Machine-learning estimates for known or invented materials (not simulated directly):

[ML-HSE06] CrPbF4 (I4/mcm, #140): predicted electronic band gap = 3.62 eV
[ML-HSE06] BaSr4CaZn2 (Pnma): predicted electronic band gap = 0.00 eV
[ML-HSE06] NbPbF6 (P-1, #2): predicted electronic band gap = 2.32 eV
[ML-HSE06] TlYSiO4 (Pnma): predicted electronic band gap = 4.33 eV